Machine-learning estimates, not calculations

[ML-estimated r²SCAN+rVV10] Fddd TiSi2(111) on P-6m2 TaN(10-11): work of separation = 3.4 J/m²